Approximate values: calculated results with some random noise added.

The approximate HSE06 with spin–orbit coupling prediction for the ΔE_c (second layer relative to the first layer) of the CdSe0.75Te0.25/Hg0.3125Mg0.6875Se0.1875Te0.8125 heterojunction (substrate: MgS0.125Te0.875(001)) is 0.49 eV.
In approximate r²SCAN, the metastable E(+8/+7) - E_VBM associated with a sulfur-for-oxygen substitution in m-HfO2 (remark: S_O(+8) may not be converged) is about 0.5 eV.
This section concerns a carbon-for-oxygen substitution adjacent to a carbon-for-oxygen substitution in HfO2 (Pca21, no. 29) (remark: the host may rearrange around C_O–C_O(+6); C_O–C_O(+6) may not be converged; a level of C_O–C_O may be missing), whose metastable E_CBM - E(+6/+5) in approximate HSE is about 3.8 eV.
For the ΔE_v (first layer relative to the second layer) for In0.5Al0.5Sb/In0.9375Ga0.0625As0.375Sb0.625 on In0.625Ga0.375Sb(001) (remark: a layer has next to no gap), the approximate HSE06 with spin–orbit coupling value is about -0.12 eV.
Approximate HSE predicts the partitioning energy (bulk Al0.25Ga0.75As minus bulk GaAs) for N in place of As at the interface of Al0.25Ga0.75As on GaAs(001) (1.56×10¹⁴ per cm²) to be about -0.5 eV.
